- β-Al₁.₂₅In₀.₂₅Ga₀.₅O₃/β-AlInₓGa₁₋ₓO₃ (x = 0.25), pseudomorphic on β-Al₀.₇₅Ga₁.₂₅O₃(001): an ML model of a dielectric-dependent hybrid + spin-orbit coupling (remark: this method failed a lab check) CBM of β-AlIn₀.₂₅Ga₀.₇₅O₃ relative to β-Al₁.₂₅In₀.₂₅Ga₀.₅O₃ -0.13 eV